Rough figures, taken from calculations and perturbed at random

| Crystal | Symmetry | Case | Theory | Remark | Result |
|---|---|---|---|---|---|
| monoclinic hafnium oxide | - | defect pair of substitutional C on the O site and substitutional Ti on the Hf site | approximate hybrid DFT (HSE06) | some electrons of C_O–Ti_Hf(-3) may be the host's own | (2-/3-) thermodynamic transition level above the valence band edge 4.82 eV |
| bulk 2H-molybdenum disulfide | P63/mmc | La hopping between interstitial positions, 3+ charge state | approximate DFT (r2SCAN) | r2SCAN's barrier changed by -0.38 eV from the smaller supercell to the larger, so it may not be converged in the cell's size | ΔEm for migration in the (0 0 1) plane 1.54 eV |
| Al2O3 | C2/m | Pt migration by the interstitial mechanism, θ-phase, charge +2 | approximate DFT (r2SCAN) | - | migration energy barrier along the [0 1 0] direction 1.12 eV |
| HZO | Pc | defect pair of substitutional N on the O site and substitutional Sc on the Hf site, ordered mixed crystal | approximate hybrid DFT (HSE06) | - | binding energy (N_{O}²⁺ + Sc_{Hf}¹⁻ ⇌ (N_{O}–Sc_{Hf})¹⁺, > 0 is attractive) 0.63 eV |